Surrogate-model predictions

Q: What does surrogate r²SCAN+rVV10 give for LaRh₂(111) [Fd3̄m] grown on SnS₂(0001) [P3̄m1] (remark: this method failed a lab check: work of separation)?
A: The W_sep is 1.9 J/m².

Task: estimate the surrogate r²SCAN+rVV10 result for TiC(100) [Fm3̄m] grown on Ba₃Nb₂O₈(0001) [R3̄m] (remark: this method failed a lab check: work of separation).
Answer: W_sep 0.4 J/m²

Q: What does surrogate r²SCAN+rVV10 give for HfIr₃(111) [Pm3̄m] grown on Co(101̄0) [P6₃/mmc]?
A: The W_sep is 4.6 J/m².

Task: estimate the surrogate r²SCAN+rVV10 result for TaN(112̄0) [P6̄2m] grown on Ga(111) [Cmce].
Answer: W_sep 1.7 J/m²